{"formula": "single-layer InSe in contact with Cu(111)", "xc": "ML-r2SCAN+rVV10 with HSE06 band edges", "remark": "this method failed a lab check", "electron barrier [eV]": 0.23}
{"formula": "monolayer PbI2 on Cd(0001)", "xc": "ML-r2SCAN+rVV10 with HSE06 band edges", "remark": "this method failed a lab check", "electron barrier [eV]": -0.31}
{"formula": "monolayer WSSe (Se side down) on Ni(100)", "xc": "ML-r2SCAN+rVV10 with HSE06 band edges", "remark": "this method failed a lab check", "electron barrier [eV]": 0.98}
{"formula": "single-layer WS2 in contact with PtTe2", "xc": "ML-r2SCAN+rVV10 with HSE06 band edges", "remark": "this method failed a lab check", "electron barrier [eV]": 0.61}
{"formula": "single-layer WSe2 in contact with TaSe2", "xc": "ML-r2SCAN+rVV10 with HSE06 band edges", "remark": "this method failed a lab check", "electron barrier [eV]": 1.82}
{"formula": "monolayer PbI2 on NiSi2(110)", "xc": "ML-r2SCAN+rVV10 with HSE06 band edges", "remark": "this method failed a lab check", "electron barrier [eV]": 0.31}
{"formula": "single-layer Sb2Te3 in contact with Ni(111)", "xc": "ML-r2SCAN+rVV10 with HSE06 band edges", "remark": "this method failed a lab check", "electron barrier [eV]": -0.26}
{"formula": "single-layer BiOI in contact with TaSe2", "xc": "ML-r2SCAN+rVV10 with HSE06 band edges", "remark": "this method failed a lab check", "electron barrier [eV]": 0.76}